Machine-learning estimates, not calculations

HfZrO4 [Pc], P on Zr's site next to a vacancy of Zr, an ordered alloy by ML-predicted DFT-HSE06 (remark: shallow levels aren't counted) → transition level (-/3-) above Ev 1.69 eV
A-La2O3, scandium–nitrogen complex (Sc_La–N_i) by ML-estimated DFT-HSE06 → binding energy (positive if bound) for EF at midgap 0.41 eV
zircon-type ZrSiO4, titanium–vacancy complex (Ti_Zr–V_Zr) by ML-estimated DFT-HSE06 → binding energy (positive if bound) for (Ti_Zr–V_Zr)• formed from Ti_Zr× + V_Zr• 0.14 eV
monoclinic ZrO2, carbon–sulfur complex (C_O–S_O) by surrogate DFT-HSE06 (remark: shallow levels aren't counted) → double donor level (2+/+) below Ec 2.32 eV
monoclinic HfO2 [No. 14], beryllium–nitrogen complex (Be_i–N_i) by ML-DFT-HSE06 (remark: shallow levels aren't counted) → transition level (+/-) above Ev 3.1 eV
wurtzite GaN [P63mc], interstitial H next to interstitial Li by ML-DFT-HSE06 → binding energy (positive if bound) for neutral defects 1.75 eV
hexagonal BN, migration of the copper interstitial, q = +2 by ML-predicted DFT-r2SCAN → migration barrier 0.29 eV
rutile TiO2, migration of the tantalum interstitial, q = +5 by ML-DFT-HSE06 → migration barrier 1.4 eV
β-Si3N4, carbon–tin complex (C_Si–Sn_Si) by estimated DFT-HSE06 → binding energy (positive if bound) for (C_Si–Sn_Si)× formed from C_Si× + Sn_Si× 0.45 eV
wurtzite AlN, sodium–vacancy complex (Na_Al–V_Al) by ML-predicted DFT-HSE06 (remark: shallow levels aren't counted) → donor level (+/0) above Ev 1.22 eV
zincblende ZnS [No. 216], cobalt–nitrogen complex (Co_i–N_i) by ML-estimated DFT-HSE06 → binding energy (positive if bound) for EF at midgap 1.12 eV
ZnGaInO4 [No. 10], lanthanum–zinc complex (La_In–Zn_Ga), an ordered alloy by ML-DFT-HSE06 → binding energy (positive if bound) for neutral defects 0.11 eV
diamond-cubic Ge, indium–zinc complex (In_Ge–Zn_Ge) by ML-estimated DFT-HSE06 (remark: shallow levels aren't counted) → triple acceptor level (2-/3-) above Ev 0.61 eV
zincblende GaAs, silver–germanium complex (Ag_Ga–Ge_Ga) by estimated DFT-HSE06 → binding energy (positive if bound) for (Ag_Ga–Ge_Ga)′ formed from Ag_Ga′′ + Ge_Ga• 0.59 eV
2H-WSe2 [P63/mmc], Be on W's site next to Ge on W's site by surrogate DFT-HSE06 → binding energy (positive if bound) for (Be_W–Ge_W)′′′ formed from Be_W′′ + Ge_W′ -0.49 eV
bixbyite In2O3 [Ia-3], N on O's site next to Te on O's site by estimated DFT-HSE06 (remark: shallow levels aren't counted) → double donor level (2+/+) below Ec 1.3 eV
wurtzite BeO, migration of the bromine interstitial, q = +1 by ML-predicted DFT-HSE06 → migration barrier 1.63 eV
β-Ga2O3 [No. 12], phosphorus–hydrogen complex (P_O–H_i) by ML-predicted DFT-HSE06 (remark: shallow levels aren't counted) → transition level (4+/2+) above Ev 1.51 eV
3C-SiC, diffusion of the As_C-V_C complex, q = +1 by ML-DFT-r2SCAN → migration barrier 5.54 eV
zincblende InP [No. 216], iodine–strontium complex (I_P–Sr_In) by estimated DFT-HSE06 → binding energy (positive if bound) for (I_P–Sr_In)• formed from I_P•• + Sr_In′ 0.86 eV
Y3Al5O12 [Ia-3d], Ga migration by the interstitial mechanism, garnet, charge +3 by estimated DFT-r2SCAN → migration barrier 0.9 eV
zinc-blende CdTe [F-43m], Nb on Cd's site next to P on Cd's site by ML-estimated DFT-HSE06 → binding energy (positive if bound) for (Nb_Cd–P_Cd)•• formed from Nb_Cd• + P_Cd• -0.05 eV
orthorhombic Si2N2O, migration of the phosphorus interstitial, q = 0 by ML-estimated DFT-HSE06 → migration barrier 0.99 eV
wurtzite ZnO [P63mc], Cl on O's site next to Mg on Zn's site by ML-DFT-HSE06 → binding energy (positive if bound) for EF at the VBM -0.11 eV
diamond-cubic Si, diffusion of the I_Si-V_Si complex, q = 0 by surrogate DFT-r2SCAN → migration barrier 1.8 eV
2H-MoS2 [No. 194], boron–lithium complex (B_Mo–Li_Mo) by ML-DFT-HSE06 (remark: shallow levels aren't counted) → acceptor level (0/-) above Ev 0.38 eV
tungstenite (WS2) [No. 194], sodium–strontium complex (Na_W–Sr_W) by ML-predicted DFT-HSE06 → binding energy (positive if bound) for (Na_W–Sr_W)′′′ formed from Na_W′ + Sr_W′′ 0.77 eV
tetragonal TiSrO3, migration of the germanium interstitial, q = +2 by ML-predicted DFT-r2SCAN → migration barrier 0.83 eV
hafnon (HfSiO4), gallium–silicon complex (Ga_Si–Si_Hf) by ML-predicted DFT-HSE06 → binding energy (positive if bound) for EF at midgap 0.67 eV
zincblende SiGe, arsenic–sulfur complex (As_Si–S_Si), an ordered alloy by ML-estimated DFT-HSE06 → binding energy (positive if bound) for (As_Si–S_Si)• formed from As_Si• + S_Si× 0.24 eV
cubic Y2O3 [No. 206], gallium–nitrogen complex (Ga_Y–N_i) by surrogate DFT-HSE06 (remark: shallow levels aren't counted) → acceptor level (0/-) above Ev 2.75 eV
fluorite CeO2, phosphorus–scandium complex (P_O–Sc_Ce) by estimated DFT-HSE06 (remark: shallow levels aren't counted) → transition level (4+/2+) above Ev 1.86 eV